Rough figures, taken from calculations and perturbed at random.

Approximate HSE06 ΔE_seg (GaN bulk → interface) for O_N at the AlN/GaN(0001) interface (2.85×10¹⁴ per cm²): about 0.1 eV.
The approximate r²SCAN data give the site energy w.r.t. the main interface site (substitutional, 1st Ge atomic layer) for the Ge/Si(111) heterojunction with C on an interfacial Ge or Si site (1.95×10¹⁴ per cm²) as about 0.03 eV.
Going by approximate HSE06, the ΔE_seg (Si0.75Ge0.25 bulk → interface) for the Si0.75Ge0.25/Si(110) heterostructure with an interfacial Ge or Si atom replaced by Zn (1.19×10¹⁴ per cm²) (remark: the alloy is an ordered stand-in) should be 0.01 eV.
According to approximate r2SCAN+rVV10, the work of separation per unit area for strontium metatantalate (100) with a tin (100) overlayer (remark: this method failed a lab check: work of separation) equals about 0.30 J/m².
The table lists the approximate HSE06 (+4/+2) charge transition level below the CBM for Cl on O's site next to interstitial H in monoclinic ZrO2 (P21/c) as about 4.63 eV.
The approximate HSE06 value of the ΔEm for 3D migration for F_i diffusion in elemental silicon (charge state -1) is 0.50 eV.
The value we adopt for the approximate r2SCAN (Ansatz, on VASP's structure) electron Schottky barrier shift ΔφBn of substitutional As on Si site 4 of plane 2, with 4 Si nearest neighbors, in sample 2 of an amorphous Pt0.50Si0.50 contact to Si is about -0.5 eV.
Here the energy barrier for migration within the (1 0 0) plane for F_i diffusion in monoclinic zirconium(IV) oxide (P2_1/c, #14, charge state +1) (remark: The r2SCAN search in 96 sites also met a path whose top is at only about 1.8 eV; The lowest form's or the saddle's largest moves, in the smaller cell and then in HSE06, add up to over 0.8 Å, so HSE06's value is less sure; At the highest saddle the closed shell isn't the lowest electronic state; If the spin changes on the way, to 2 unpaired electrons, the barrier in r2SCAN could be as low as 1.91 eV) is given by approximate HSE06 as 1.84 eV.
What does approximate r²SCAN give for the (−1/−2) charge transition level above the VBM of Li_Zn–N_O in monoclinic indium gallium zinc oxide (P2/m, #10, an ordered alloy)? 2.06 eV.
In the approximate r2SCAN+rVV10 with HSE06 band edges description of MgCl2 on Mo0.5W0.5S2 (remark: this method failed a lab check: barrier for holes), the valence-band offset (Mo0.5W0.5S2 minus MgCl2) is 2.86 eV.
Here the ΔE_seg (bulk Ge → interface) for substitutional Mg on Ge or Si sites at the Si0.5Ge0.5/Ge(001) interface (1.55×10¹⁴ per cm²) (remark: the alloy is an ordered stand-in) is given by approximate HSE06 as about 0.03 eV.
When nickel containing dissolved molybdenum at 400 kelvin is treated with approximate r²SCAN, the segregation energy at the most favorable site is -0.14 eV.
Our approximate r²SCAN estimate of the solute-vacancy binding energy (positive when binding is favorable) for Ag migration by the vacancy mechanism in Au (Fm-3m, fcc, on Au's site, paired with a vacancy of Au) is about 0.00 eV.
In the approximate r²SCAN description of Li_Mg–Na_Mg in magnesium monoxide, the binding energy Eb (positive means attraction) for Li_Mg^-1 + Na_Mg^-1 -> (Li_Mg–Na_Mg)^-2 is -0.24 eV.
Applied to Sb replacing As or P at the interface of In0.5Ga0.5P grown on GaAs(001) (1.56×10¹⁴ per cm²), approximate HSE06 gives the ΔE_seg (GaAs bulk → interface) as about 0.02 eV.
Method: approximate HSE06; property: binding energy Eb (positive means attraction) for neutral defects; structure: Ca_Hf–Cu_i in baddeleyite-type hafnium(IV) oxide (remark: the host may rearrange around Ca_Hf(0)); value: 6.4 eV.
